Estimates from a network trained on simulations for possibly hypothetical materials (not first-principles results):

(100) Mg(BrO3)2·H2O surface (No. 14); ML-r2SCAN meta-GGA; E_surf: 0.26 J/m²
(011) Bi1 Te3 Tl2 surface (No. 71); ML-r2SCAN+rVV10; E_surf: 0.35 J/m²
(100) O16 Sn3 Ti4 Zr1 surface (No. 7); ML-r2SCAN+U+rVV10; E_surf: 1.48 J/m²
RhNi4Fe6 (C2/c), (110) surface; ML-r2SCAN meta-GGA; E_surf: 2.39 J/m²
(20-21) Ir1 Ni1 surface (No. 194); ML-r2SCAN meta-GGA; E_surf: 2.45 J/m²
(201) Au2 B1 In1 Ni1 Sr2 surface (No. 86); ML-DFT (PBEsol); E_surf: 0.82 J/m²
(101) Cd1 Pd2 Se4 Si1 surface (No. 121); ML-r2SCAN meta-GGA; E_surf: 0.35 J/m²
(10-11) Ge3 Hf1 I18 Sn4 surface (No. 143); ML-r2SCAN meta-GGA; E_surf: 0.06 J/m²
(100) Bi2 Se3 Sn3 surface (No. 221); ML-r2SCAN+rVV10; E_surf: 0.32 J/m²
(10-12) C1 Hf1 Ta1 surface (No. 156); ML-r2SCAN meta-GGA; E_surf: 2.42 J/m²
RbBr (Fm-3m), (331) surface; ML-r2SCAN meta-GGA; E_surf: 0.16 J/m²
(001) Cu2 Mo2 O5 surface (No. 12); ML-r2SCAN meta-GGA; E_surf: 0.54 J/m²